Estimated by a model fitted to DFT

Compound, Space group, Case, Method, Remark, Result
alpha-Al2O3, R-3c, F on O's site next to K on Al's site, ML-HSE06, -, "binding energy of the complex (F_O[+] + K_Al[-] → (F_O-K_Al)[0], energy cost of separating the pair) 1.5 eV"
4H-silicon carbide, "P6_3mc, no. 186", Fe_C-V_C associate, ML-HSE06, shallow levels aren't counted, charge-state transition level (2+/+) referenced to the VBM 0.97 eV
zinc-blende SiGe, -, "Ru_Ge-Se_Si associate, chemically ordered alloy", ML-HSE06, -, "binding energy of the complex (Ru_Ge[0] + Se_Si[+] → (Ru_Ge-Se_Si)[+], energy cost of separating the pair) 1.01 eV"
cubic yttrium oxide, "Ia-3, no. 206", K_Y-C_i associate, ML-estimated HSE06, -, "binding energy of the complex (K_Y[2-] + C_i[2+] → (K_Y-C_i)[0], energy cost of separating the pair) 1.89 eV"